Al15 C8 Ta1 (P3m1, No. 156) | ML-r2SCAN | shear modulus: 90 GPa
As1 Ce1 La1 O2 (Cmc21, No. 36) | ML-r²SCAN+U+rVV10 | shear modulus: 41 GPa
C7H6CuSi5 (P21) | ML-r²SCAN+rVV10 | shear modulus: 29 GPa
B2 Nd3 O3 Ti2 (P3m1, No. 156) | ML-r2SCAN | shear modulus: 86 GPa